All results below come from a machine-learned surrogate that estimates what the named method would give; none is a calculation or measurement. Some random noise has been added.

Next is an overlayer of TiN(001) on MgO(110) (rock salt structure) with H at a coverage of 0.12 ML at the buried interface (remark: not checked against measurements), where ML-estimated r2SCAN puts the relaxed work of adhesion at 0.96 J/m2.
Here the relaxed separation work (lower of the values for leaving the impurity on the film or on the substrate) for RuAl(110) on WB(112) (α-MoB structure) with 2/3 ML of Cl between them (remark: not checked against measurements) is given by ML-estimated r2SCAN as about 0.16 J/m².
The ML-estimated r2SCAN+rVV10 data give the work of separation for an overlayer of Cr(110) on Si2N2O(010) (sinoite structure) with 1.4e15 Si atoms per square centimetre at the buried interface (remark: this method failed its lab check) as 2.1 J/m².
Within ML-estimated r2SCAN, the film-substrate work of separation (including relaxation, with the impurity remaining on the surface where it is more stable) for the Sb(0001)/CuAl2-type Ta2Si(101) stack with N at 2.00 monolayer coverage between the layers (remark: not checked against measurements) comes to 0.05 J/m2.
Applied to Ag(111) in contact with Ta-ended tungsten carbide-type TaN(0001) across an interface containing 1.2e15 atoms/cm² of C (remark: not checked against measurements), ML-estimated r2SCAN gives the film-substrate work of separation (including relaxation, with the impurity remaining on the surface where it is more stable) as 0.7 J/m2.
With exchange and correlation described by ML-estimated r2SCAN+rVV10, the film-substrate work of separation (including relaxation, with the impurity remaining on the surface where it is more stable) for the interface between Mo(110) and TiN(110) (rock salt structure) containing an amount of B equivalent to 0.50 ML (remark: this method has passed no lab check, and failed one on pairs that react) is 3.86 J/m².
Within the ML-estimated r2SCAN+rVV10 approximation, the relaxed separation energy per unit area for the NiAl(110)/VSi2(11-21) (C40 structure) interface with 0.40 ML of S (remark: this method has passed no lab check, and failed one on pairs that react) takes the value 0.9 J/m².
Estimated work of separation for the interface between Cu(111) and Nb-ended aluminium diboride-type NbB2(0001) containing 1.3e15 atoms/cm² of Zr (remark: not checked against measurements) (ML-estimated r2SCAN): 2.7 J/m2.
At the ML-estimated r2SCAN level, the relaxed separation work for Cr(110) on anti-CdI2-type Ta2C(0001) with 1.2e15 atoms/cm² of F trapped beneath the film (remark: not checked against measurements) is 0.9 J/m².
For a layer of CuAu(101) on a substrate of rhombohedral oxyfluoride-type YOF(0001) with Mn at 8.1 atoms per nm² sandwiched between them (remark: not checked against measurements), the ML-estimated r2SCAN film-substrate work of separation (including relaxation, with the impurity remaining on the surface where it is more stable) is 0.4 J/m2.
Our ML-estimated r2SCAN estimate of the work of separation (relaxed separated slabs minus the joined interface, per unit area, with the impurity on its preferred side) for Cu(111) on MoO2(010) (tugarinovite structure) with 2.5 atoms of C per square nanometre trapped beneath the film (remark: not checked against measurements) is 1.4 J/m2.
With ML-estimated r2SCAN, the relaxed separation work (lower of the values for leaving the impurity on the film or on the substrate) for the interface between Ta(110) and tetragonal zirconia-type ZrO2(001) containing 6.5e14 F atoms per square centimetre (remark: not checked against measurements) is 1.2 J/m².
Based on ML-estimated r2SCAN+rVV10, the relaxed interfacial work of separation for ZrSiO4(101) (zircon structure) coated with Rh(001), with F at a coverage of 2/3 ML at the boundary (remark: this method failed a lab check: a work of adhesion's change between two substrates) is estimated at about 0.80 J/m2.
For the Rh(111)/delafossite-type PtCoO2(11-20) boundary decorated with B impurities at 5.2e14 cm⁻² (remark: this method has passed no lab check, and failed one on pairs that react), the work of separation (relaxed separated slabs minus the joined interface, per unit area, with the impurity on its preferred side) at the ML-estimated r2SCAN+rVV10 level of theory is 3.2 J/m2.
